Surrogate-model predictions

Crystal	Method	Remark	Work of separation [J/m²]
Pm-3n V3Sb(110) on Fm-3m Na2Se(110)	ML-predicted r²SCAN+rVV10	this method failed a lab check: work of separation	1.52
Pb(001) deposited on Zr-terminated CaZrO₃(010) (orthorhombic perovskite structure)	ML-predicted r²SCAN+rVV10	this method failed a lab check: a work of adhesion's change between two substrates	0.54
C2/m Pt3Si(10-1) on Pm-3m SrTiO3(110)	ML-predicted r²SCAN+rVV10	this method failed a lab check: work of separation	1.44
monoclinic CoGe(001) with a cubic Nb₃Sn(100) overlayer	ML-predicted r²SCAN+rVV10	-	4.26
hexagonal Ta₂GaC(0001) with a hexagonal HfB₂(101̄1) overlayer	ML-predicted r²SCAN+rVV10	-	4.74
P21/c MoO2(010) on R-3m Sb2Te2Se(0001)	ML-predicted r²SCAN+rVV10	this method failed a lab check: work of separation	0.27
Fm-3m Li2S(111) on R-3m NaHoS2(0001)	ML-predicted r²SCAN+rVV10	-	0.69
cubic LaNi₂(111) with a trigonal Ti₆O(0001) overlayer	ML-predicted r²SCAN+rVV10	-	3.02
P63/mmc Ru(10-11) on Im-3m Fe(111)	ML-predicted r²SCAN+rVV10	-	4.54
Ir(001) deposited on WO₃(010) (monoclinic tungsten trioxide structure)	ML-predicted r²SCAN+rVV10	this method failed a lab check: a work of adhesion's change between two substrates	0.78
P6/mmm YGa2(10-11) on I41/amd TiO2(112)	ML-predicted r²SCAN+rVV10	this method failed a lab check: work of separation	1.14
rhombohedral InF₃(101̄4) with a CaCu5-type YCo₅(101̄0) overlayer	ML-predicted r²SCAN+rVV10	this method failed a lab check: work of separation	3.11